Rough figures, taken from calculations and perturbed at random.

At the approximate r2SCAN+rVV10 with HSE06 band edges level, the CBM of PtSeTe relative to ZrSSe for PtSeTe on ZrSSe (remark: unreliable, as it has next to no gap) is about 0.51 eV.
Question: For the interface of Si on Si0.75Ge0.25(001) (remark: the alloy is an ordered stand-in), what is the VBM of Si relative to Si₀.₇₅Ge₀.₂₅ in approximate r²SCAN? Answer: about -0.11 eV.
When P substituting for As at the In₀.₂₅Ga₀.₇₅As/GaAs(001) heterointerface (0.78×10¹⁴ per cm²) is treated with approximate r²SCAN, the band offset shift (In₀.₂₅Ga₀.₇₅As − GaAs) is 0.0 eV.
As for Mo diffusing interstitially in monoclinic HfO₂ (charge state +2, unpaired electrons: 2), the E_m (3D, upper bound) with approximate r²SCAN comes out at about 2.9 eV.
Result for C in place of As or P at the interface of In0.5Ga0.5As on InP(001) (0.72×10¹⁴ per cm²), approximate r²SCAN level, dopant energy at the interface relative to that in bulk In₀.₅Ga₀.₅As: about 0.0 eV.
The approximate HSE06 prediction for the E_bind for neutral pair from neutral constituents (energy released on pairing) of an Y-for-La substitution complexed with an Al-for-La substitution in hexagonal La₂O₃ is 0.04 eV.
We report the approximate r2SCAN+rVV10 rigid work of separation for single-layer PbI₂/Os(0001) (remark: the sheet didn't stay whole) as 1.13 J m⁻².
The value we adopt for the approximate HSE06 + spin-orbit coupling dopant segregation energy referenced to the bulk of the S-on-Si defect in atomic layer 2 (site 2, next to 4 Si atoms) of the Si/amorphous Ni₀.₅₀Si₀.₅₀ junction, sample 4 is -1.9 eV.
Estimated (+1/0) thermodynamic transition level below the conduction band edge for Al on Si's site next to interstitial Cr in diamond cubic Si (Fd-3m) (approximate HSE06): about 0.72 eV.
